AlP (space group F-43m), point defect Mg_Al by ML-r2SCAN with HSE06 band edges (remark: further charges may be stable) => charge-state transition level (0/−1) referenced to the VBM 0.3 eV
LaTeF (space group P4/nmm), point defect F_i by ML-r2SCAN with HSE06 band edges (remark: further charges may be stable) => charge-state transition level (0/−1) referenced to the VBM 0.5 eV
Cd2ZnTe3 (space group Cc), point defect Co_Zn by ML-r2SCAN+rVV10 with HSE06 band edges (remark: further charges may be stable) => charge-state transition level (0/−1) referenced to the VBM 1.5 eV
Rb2ZnSnO4 (space group C2221), point defect Pd_Zn by ML-r2SCAN with HSE06 band edges (remark: further charges may be stable) => charge-state transition level (0/−1) referenced to the VBM 3.2 eV
B22P3Se4 (space group P-3m1), point defect V_P by ML-DFT-HSE06 (remark: further charges may be stable) => charge-state transition level (0/−1) referenced to the VBM 2.1 eV
AgScO2 (space group R-3m), point defect Cr_Sc by ML-DFT-HSE06 (remark: further charges may be stable) => charge-state transition level (0/−1) referenced to the VBM 3.0 eV
Ca5Bi3F (space group I4/mcm), point defect O_F by ML-r2SCAN+rVV10 with HSE06 band edges (remark: further charges may be stable) => charge-state transition level (0/−1) referenced to the VBM 0.0 eV
Ga4SiO8 (space group C2/m), point defect Mg_Ga by ML-r2SCAN with HSE06 band edges (remark: further charges may be stable) => charge-state transition level (0/−1) referenced to the VBM 1.4 eV
Lu3ScS6 (space group R3), point defect Sc_Lu by ML-DFT-HSE06 (remark: further charges may be stable) => charge-state transition level (0/−1) referenced to the VBM 3.1 eV
Pb2TeTiO6 (space group R3m), point defect I_Te by ML-DFT-HSE06 (remark: further charges may be stable) => charge-state transition level (0/−1) referenced to the VBM 2.5 eV
Mg2InSbN4 (space group Pmn21), C on N's site by ML-DD-RSH-CAM (remark: further charges may be stable) => charge-state transition level (0/−1) referenced to the VBM 2.2 eV
bowieite (Rh2S3), point defect V_S by ML-DFT-HSE06 (remark: further charges may be stable) => charge-state transition level (0/−1) referenced to the VBM 0.8 eV
Li3BO3 (space group Pnma), point defect V_Li by ML-r2SCAN with HSE06 band edges (remark: further charges may be stable) => charge-state transition level (0/−1) referenced to the VBM 1.8 eV
Mg2P2O7 (space group C2/m), point defect C_O by ML-DFT-HSE06 (remark: further charges may be stable) => charge-state transition level (0/−1) referenced to the VBM 2.8 eV
BiPS4 (space group Ibca), point defect Ti_Bi by ML-r2SCAN+rVV10 with HSE06 band edges (remark: further charges may be stable) => charge-state transition level (0/−1) referenced to the VBM 2.2 eV
BaAsSe3 (space group P21/c), point defect N_Se by ML-r2SCAN+rVV10 with HSE06 band edges (remark: further charges may be stable) => charge-state transition level (0/−1) referenced to the VBM 0.9 eV
Ba3CaSi2 (space group Ibam), Rb on Ba's site by ML-DFT-HSE06 (remark: further charges may be stable) => charge-state transition level (0/−1) referenced to the VBM 0.0 eV
P2ZnPo3 (space group Cc), Po vacancy by ML-DFT-HSE06 (remark: further charges may be stable) => charge-state transition level (0/−1) referenced to the VBM 0.3 eV
RaTaF7 (space group Pa-3), point defect S_F by ML-DFT-HSE06 (remark: further charges may be stable) => charge-state transition level (0/−1) referenced to the VBM 4.9 eV
AgInSeS (space group Cc), point defect N_S by ML-DFT-HSE06 (remark: further charges may be stable) => charge-state transition level (0/−1) referenced to the VBM 0.5 eV
TmMoO4F (space group C2/m), point defect H_i by ML-r2SCAN with HSE06 band edges (remark: further charges may be stable; 4f levels left out) => charge-state transition level (0/−1) referenced to the VBM 5.0 eV
Zr2SeO3 (space group C2/m), point defect Dy_Zr by ML-r2SCAN+rVV10 with HSE06 band edges (remark: further charges may be stable; 4f levels left out) => charge-state transition level (0/−1) referenced to the VBM 0.1 eV
Ca2CuIrO6 (space group P-1), point defect C_O by ML-DFT-HSE06 (remark: further charges may be stable) => charge-state transition level (0/−1) referenced to the VBM 1.4 eV
SiS2 (space group P21/c), point defect B_Si by ML-r2SCAN+rVV10 with HSE06 band edges (remark: further charges may be stable) => charge-state transition level (0/−1) referenced to the VBM 1.3 eV